Approximate values from a learned model for possibly hypothetical materials (not calculations).

## a-Ti0.38Mg0.25Al0.21P0.16O1.73
ML-r²SCAN+rVV10 results
remark: a learned potential made the glass
mass density (ρ): 3.3 g/cm^3

## amorphous Sb86Ga14 oxide
ML-r²SCAN+rVV10 results
remark: a learned potential made the glass
mass density (ρ): 5.7 g/cm^3

## a-In0.58W0.22Ge0.2O1.93
ML-r²SCAN+rVV10 results
remark: a learned potential made the glass
mass density (ρ): 6.4 g/cm^3

## amorphous Si54Al28B18 oxide
ML-r²SCAN+rVV10 results
remark: a learned potential made the glass
mass density (ρ): 2.3 g/cm^3

## a-Zr0.62Si0.19Ti0.16Ba0.03O1.97
ML-r²SCAN+rVV10 results
remark: a learned potential made the glass
mass density (ρ): 4.6 g/cm^3

## amorphous Fe0.86W0.1Co0.04 alloy
ML-r2SCAN meta-GGA results
remark: a learned potential made the glass
mass density (ρ): 9.3 g/cm^3

## a-Y0.48Si0.47Al0.05O1.73
ML-r²SCAN+rVV10 results
remark: a learned potential made the glass
mass density (ρ): 3.9 g/cm^3

## a-Sn0.75Hf0.19Ti0.06O2
ML-r²SCAN+rVV10 results
remark: a learned potential made the glass
mass density (ρ): 7.0 g/cm^3

## a-Sn0.49In0.31Ge0.14Al0.06O1.81
ML-r²SCAN+rVV10 results
remark: a learned potential made the glass
mass density (ρ): 6.3 g/cm^3

## amorphous aluminum silicon hafnium germanium oxynitride (Si/(Al+Si+Hf+Ge) = 0.15, Hf/(Al+Si+Hf+Ge) = 0.11, Ge/(Al+Si+Hf+Ge) = 0.03, N/(N+O) = 0.68)
ML-r²SCAN+rVV10 results
remark: a learned potential made the glass
mass density (ρ): 4.2 g/cm^3

## amorphous Ti69W23As8 oxide
ML-r²SCAN+rVV10 results
remark: a learned potential made the glass
mass density (ρ): 4.6 g/cm^3

## a-Sn0.56Al0.24W0.2O2.08
ML-r²SCAN+rVV10 results
remark: a learned potential made the glass
mass density (ρ): 6.0 g/cm^3

## amorphous Si72Y28 oxynitride with 68% N
ML-r²SCAN+rVV10 results
remark: a learned potential made the glass
mass density (ρ): 3.7 g/cm^3

## a-In–Si–Se (10 at.% In, 10 at.% Si and 80 at.% Se)
ML-r²SCAN+rVV10 results
remark: a learned potential made the glass
mass density (ρ): 4.3 g/cm^3

## a-Bi0.6Si0.4O1.7
ML-r²SCAN+rVV10 results
remark: a learned potential made the glass
mass density (ρ): 6.5 g/cm^3

## a-Ge0.28P0.12Se0.6
ML-r²SCAN+rVV10 results
remark: a learned potential made the glass
mass density (ρ): 4.1 g/cm^3